Estimates for ideal, clean interfaces

Nb3Au(100) grown on NiSi(001); ML-r2SCAN+rVV10; work of separation 4.5 J/m²
CuAu(001) grown on BaO(100); ML-r2SCAN+rVV10 (remark: this method failed a lab check: work of separation); work of separation 1.3 J/m²
Pnma Pt2Ge3(001) on P4/nmm LaOF(101); ML-r2SCAN+rVV10 (remark: this method failed a lab check: work of separation); work of separation 0.9 J/m²
Re(0001) grown on Ag(100); ML-r2SCAN+rVV10; work of separation 3.2 J/m²
NiGe(001) grown on ScRh3(110); ML-r2SCAN+rVV10; work of separation 4.1 J/m²
Fm-3m YH2(110) on Pnma Ca3SiO(001); ML-r2SCAN+rVV10 (remark: this method failed a lab check: work of separation); work of separation 1.4 J/m²
P63/mmc Cr2AlC(0001) on P-31c Ti6O(10-10); ML-r2SCAN+rVV10; work of separation 4.5 J/m²
Nb(100) grown on PtIn2(111); ML-r2SCAN+rVV10; work of separation 2.5 J/m²
Zn(10-10) grown on Ca4Bi2O(001); ML-r2SCAN+rVV10 (remark: this method failed a lab check: work of separation); work of separation 0.9 J/m²
CaF2(110) grown on MgTiO3(01-12); ML-r2SCAN+rVV10; work of separation 1 J/m²
Rh(110) grown on NaCl(110); ML-r2SCAN+rVV10 (remark: this method failed a lab check: work of separation); work of separation 0.9 J/m²
VH2(111) grown on TiGe2(001); ML-r2SCAN+rVV10; work of separation 2.4 J/m²